Machine-learning estimates, not calculations

Formula & Functional & Remark & Result \\
\hline
HfH2(112)/Co2AlSi2(0001) interface & estimated r²SCAN+rVV10 & - & interface separation energy 2.63 J m-2 \\
Pnma Pt3Ge2(001) on Fm-3m Li2Se(111) & estimated r²SCAN+rVV10 & this method failed a lab check: work of separation & interface separation energy 0.56 J m-2 \\
Os(0001) on top of TiO2(110) (brookite structure) & estimated r²SCAN+rVV10 & this method failed a lab check: a work of adhesion's change between two substrates & work of interfacial separation per unit area 1.31 J m-2 \\
RuAl(110) on top of ThO2(111) (fluorite structure) & estimated r²SCAN+rVV10 & this method failed a lab check: a work of adhesion's change between two substrates & work of interfacial separation per unit area 1.27 J m-2 \\
BaPbO3(121)/orthorhombic SrZrO3(010) interface & estimated r²SCAN+rVV10 & - & interface separation energy 1.36 J m-2 \\
I4/mmm NbPd3(101) on Fm-3m Co(110) & estimated r²SCAN+rVV10 & - & interface separation energy 5.13 J m-2 \\
Fe(110)/KBr(100) interface & estimated r²SCAN+rVV10 & this method failed a lab check: work of separation & interface separation energy 0.31 J m-2 \\
GaSb(110)/YNiSb(110) interface & estimated r²SCAN+rVV10 & - & interface separation energy 1.88 J m-2 \\
HoN(100)/monoclinic ZrO2(11-1) interface & estimated r²SCAN+rVV10 & - & interface separation energy 1.34 J m-2 \\
FeB(001)/Pt2Si3(0001) interface & estimated r²SCAN+rVV10 & - & interface separation energy 2.95 J m-2 \\
Ta2Si(112)/Pm(0001) interface & estimated r²SCAN+rVV10 & - & interface separation energy 3.13 J m-2 \\
Pd2Si(0001)/SnWO4(010) interface & estimated r²SCAN+rVV10 & this method failed a lab check: work of separation & interface separation energy 0.96 J m-2 \\
MgS(100)/TlCl(110) interface & estimated r²SCAN+rVV10 & - & interface separation energy 0.53 J m-2 \\
Ce(111) on top of TaSi2(11−21) (C40 structure) & estimated r²SCAN+rVV10 & this method has passed no lab check, and failed one on pairs that react & work of interfacial separation per unit area 3.06 J m-2 \\
fcc Co(100)/YN(100) interface & estimated r²SCAN+rVV10 & this method failed a lab check: work of separation & interface separation energy 1.43 J m-2 \\
LaGa2(0001)/Nb3Te4(10-10) interface & estimated r²SCAN+rVV10 & - & interface separation energy 1.64 J m-2 \\
P63mc MoN(10-10) on Cmcm CrB(010) & estimated r²SCAN+rVV10 & - & interface separation energy 5.23 J m-2 \\
HgCdTe2(100) [zincblende (110)]/CaIr2P2(10-10) interface & estimated r²SCAN+rVV10 & - & interface separation energy 1.02 J m-2 \\
Ti2O(0001)/CuInSe2(103) interface & estimated r²SCAN+rVV10 & this method failed a lab check: work of separation & interface separation energy 2.98 J m-2 \\
Cmce CoGe2(201) on I-43d Th3Sb4(110) & estimated r²SCAN+rVV10 & this method failed a lab check: work of separation & interface separation energy 1.59 J m-2 \\
Nb(110)/VTc(110) interface & estimated r²SCAN+rVV10 & - & interface separation energy 5 J m-2 \\
hexagonal C(0001)/Ge2Sb2Te5(0001) interface & estimated r²SCAN+rVV10 & this method failed a lab check: work of separation & interface separation energy 0.31 J m-2 \\
SiC(100) [F-43m]/Cu2CdGeTe4(001) interface & estimated r²SCAN+rVV10 & - & interface separation energy 2.48 J m-2 \\
Cs2SnCl6(100)/GeAsSe(001) interface & estimated r²SCAN+rVV10 & - & interface separation energy 0.17 J m-2 \\
Ir2Si(100)/PtS(101) interface & estimated r²SCAN+rVV10 & this method failed a lab check: work of separation & interface separation energy 2.42 J m-2 \\
TiSi2(010) [Fddd]/Li(110) interface & estimated r²SCAN+rVV10 & - & interface separation energy 1.81 J m-2 \\
Ni3Ge(110)/IrO2(100) interface & estimated r²SCAN+rVV10 & - & interface separation energy 3.22 J m-2 \\
SnSe(100) [Pnma]/MgO2H2(0001) interface & estimated r²SCAN+rVV10 & - & interface separation energy 0.26 J m-2 \\
Gd2BiO2(001)/CsF(100) interface & estimated r²SCAN+rVV10 & this method failed a lab check: work of separation & interface separation energy 0.73 J m-2 \\
Ti2AlN(10-10)/WP2(010) interface & estimated r²SCAN+rVV10 & - & interface separation energy 1.91 J m-2 \\
Ni3N(0001)/ZrTe5(010) interface & estimated r²SCAN+rVV10 & - & interface separation energy 1.47 J m-2 \\
Pt2Si3(10-10)/bcc W(100) interface & estimated r²SCAN+rVV10 & - & interface separation energy 4.67 J m-2 \\